Rough figures, taken from calculations and perturbed at random.

For reference, the approximate r2SCAN with HSE06 band edges p-type barrier height for a PdCu3 contact to cadmium selenide (000-1) (remark: this method failed its lab check) is about 1.6 eV.
For amorphous Ga0.8Al0.2O1.5 on GaN (remark: a learned potential made the glass), approximate r2SCAN with hybrid band edges gives the valence band discontinuity (barrier for holes) as about 0.64 eV.
The table lists the approximate r2SCAN with HSE06 band edges p-type barrier height for a crystalline WZrN2/amorphous hafnium silicate gate stack (remark: a learned potential made the glass; doubtful) as about 4.0 eV.
For the ruthenium aluminide (110)/single-layer zirconium trisulfide contact (remark: the sheet didn't stay whole; this method failed a lab check: a barrier's change between two contacts, against spectra), approximate r2SCAN+rVV10 with HSE06 band edges gives the p-type barrier height as about 1.64 eV.
